ML-r2SCAN+rVV10 predicts that magnesium(0001) deposited on Zr-terminated calcium zirconate (010) (remark: this method failed a lab check) has an interfacial work of separation of 0.90 J m-2.

ML-r2SCAN0 predicts that zircon-type LaPO4 has an E_f of -3.35 eV atom⁻¹.

ML-r2SCAN gives the gallium nitride (10-10)/RhIn interface an interfacial energy σ of 1.65 J m-2.

ML-r2SCAN gives CuPt2O6 (space group Pnnm, #58) a bulk modulus B of 190 GPa.

ML-r2SCAN+rVV10 gives the ML platinum diselenide/scandium(10-10) interface a W_ad (unrelaxed) of 5.25 J m-2.

ML-r2SCAN+D3 gives amorphous As0.33Te0.67 (remark: a learned potential made the glass) a form. energy of 0.12 eV atom⁻¹.

ML-r2SCAN predicts that a (1 0 -1) slab of Mo2B2O9 (space group Pm, #6) (from the bulk band edges) has an IP of 8.63 eV.

ML-r2SCAN+rVV10 with HSE06 band edges gives NbPd3(112) (I4/mmm) on top of rubidium hexachlorostannate (111) (Fm-3m) (remark: this method failed a lab check) a Schottky barrier to the conduction band of 0.16 eV.

ML-r2SCAN gives the (001) surface of SmAlGe2Se7 (space group P21/c) an E_surf of 0.29 J m-2.

ML-HSE06 gives SrS2O5 (space group P21/c, #14) a predicted electronic band gap of 5.43 eV.

ML-r2SCAN, quasi-harmonic to first order predicts that Ca5Mn3Sn2As4 (space group R3m, #160) has a r²SCAN orientation-averaged coefficient of linear thermal expansion at room temperature of 14.3 ×10⁻⁶ K⁻¹.

ML-r2SCAN+rVV10 predicts that amorphous Si38Ge49Te13 (remark: a learned potential made the glass) has an energy of formation from the elements of 0.16 eV atom⁻¹.

ML-r2SCAN gives V in dilute solid solution in Hf (space group P63/mmc, #194) a ΔH_sol (elemental solute reference) of 0.61 eV.

ML-RPBE gives a (1 0 0) slab of Gd3AlO (space group Pm-3m, #221) a DFT (RPBE) adsorption energy for H* of -0.75 eV.

ML-r2SCAN predicts that the (100) surface of BaB3C2N (space group Amm2) has a work function of 1.77 eV.

ML-r2SCAN gives CaDy2Bi12Mo3 (space group Cm, #8) an E_f of -0.21 eV atom⁻¹.

an ML model of the study of a defect (r2SCAN, against HSE06's band edges) gives an interstitial H atom in CdSe (space group F-43m, #216) (remark: further charges may be stable) a defect formation energy for a midgap Fermi level, minimized over the allowed atomic chemical potentials of 1.34 eV.

ML-r2SCAN gives Ba6Ga6Ru9Au7 (space group Fmmm, #69) a plasma frequency ω_p of 2.32 eV.

ML-r2SCAN gives Sr4Bi2ScAlO12 (space group P1, #1) an electronic part of the relative permittivity at the r²SCAN level of 4.55.

ML-RPBE predicts that the (20-21) surface of Y4Al13Co4Sn (space group P-6m2) has a DFT (RPBE) adsorption energy for H* of -0.61 eV.

ML-r2SCAN+rVV10 gives amorphous Ta0.16Ge0.23Se0.61 (remark: a learned potential made the glass) a volumetric mass density of 5.48 g/cm^3.

ML-r2SCAN+rVV10 with HSE06 band edges predicts that monolayer WS2 on Bi(0001) (remark: this method failed a lab check) has a Schottky barrier to the conduction band of 0.31 eV.

ML-r2SCAN predicts that ordered SrIn0.5Ga0.5SiH (space group P21, #4) has a m_h of 0.42 m0.

ML-r2SCAN+rVV10 with HSE06 band edges gives antimony(0001) deposited on scandium phosphate (100) a Schottky barrier to the conduction band of 2.07 eV.

ML-r2SCAN predicts that Fe6Ni3Ir2Ru3 (space group Pmm2, #25) has a predicted electronic band gap of 0.00 eV.

ML-r2SCAN with HSE06 band edges predicts that a Sn dopant on a Cu site in AgCuAl2O4 (space group P-6m2, #187) (optimal growth conditions for forming the defect) (remark: further charges may be stable) has a defect formation energy at mid-gap of 4.08 eV.

ML-r2SCAN on a learned potential's paths gives Y interstitial migration in Ca9Y2O12 (space group C2/m, #12) (ion charge: 2, path: the easiest) a migration barrier of 2.03 eV.

ML-r2SCAN+U predicts that BaWSbO6 (space group P312, #149) (remark: without LO-TO splitting) has a highest phonon wavenumber at q = 0 (without LO–TO splitting) of 714 cm-1.

ML-r2SCAN predicts that SnTh4(CrO4)6 (space group P2/m, #10) has a predicted electronic band gap of 0.52 eV.

ML-r2SCAN gives AgBiS2 (space group R3m, #160) a bulk modulus B of 60 GPa.

ML-r2SCAN gives Ag3Cu3Ga2 (space group C2/m) a shear modulus of 30.4 GPa.

ML-DD-RSH-CAM gives Mg on Sc's site in YScO3 (space group P63cm) (remark: further charges may be stable) an acceptor ionization energy (1-/0) of 1.94 eV.